According to ML-r2SCAN on a learned potential's paths, interstitial Ni (Ni_i) diffusion in Cr4Cu2Ni3 (No. 140) (path: the easiest) has a migration energy ΔE_m of 0.48 eV.
According to ML-DFT (r2SCAN), amorphous Nb83Ge9N8 oxide (remark: a learned potential made the glass) has a dielectric constant κ (static) of 21.3.
According to ML-DFT (r2SCAN), KMoN2 (No. 15) has a predicted energy band gap of 0.00 eV.
At the ML-r2SCAN+rVV10 level, amorphous 70.8La2O3·19.5TiO2·6.2Al2O3·3.5SiO2 (remark: a learned potential made the glass) shows a density ρ of 5.86 g/cm3.
At the ML-r2SCAN+rVV10 level, amorphous Ge15Te23Se26S36 (remark: a learned potential made the glass) shows an energy of formation of -0.06 eV per atom.
At the ML-hybrid DFT (HSE06) level, the (001) surface of RbCo2Sc3Te6 (C2) (from the bulk band edges) shows an E_vac − E_VBM of 2.52 eV.
At the ML-DFT (r2SCAN) level, a neutral Zn monovacancy in Pd6Zn2H (No. 87) (Zn-rich chemical potentials) shows a ΔE_f of 2.61 eV.
At the ML-DFT (r2SCAN) level, KMgAlPbF8 (P312) (temperature: 300) shows an isotopically pure average lattice thermal conductivity at room temperature (r2SCAN, BTE) of 1.33 W/m-K.
According to ML-DFT (r2SCAN), SeGe (No. 198) has a rigidity modulus of 15.8 GPa.
According to ML-HSE06 + SOC, the junction between Ga0.625In0.375As and Al0.625Ga0.375As0.6875Sb0.3125, strained to GaAs (001) (remark: this method failed a lab check) has a valence band step from Al0.625Ga0.375As0.6875Sb0.3125 to In0.375Ga0.625As of -0.06 eV.
At the ML-DFT (r2SCAN) level, amorphous N52Co31B17 (remark: a learned potential made the glass) shows an energy of formation of -0.12 eV per atom.
According to ML-hybrid DFT (HSE06), the Pb2NiWO6(210) surface (No. 112) (from the bulk band edges) has an E_vac − E_VBM of 6.49 eV.
According to ML-r2SCAN+rVV10, Ba2Sr2SnS5 (No. 79) has a predicted energy band gap of 2.07 eV.
According to ML-r2SCAN+U, Ca2TaWO6 (P21/m) has a formation enthalpy of -2.98 eV per atom.
At the ML-r2SCAN+rVV10 level, a neutral O monovacancy in Na3NO4 (No. 61) (O-rich chemical potentials) shows a ΔE_f of 2.25 eV.
According to an ML model of a dielectric-dependent hybrid + SOC, the junction between YScO3 and CaZrO3, strained to SrTiO3 (001) (remark: this method failed a lab check) has a conduction band step from YScO3 to CaZrO3 of -1.10 eV.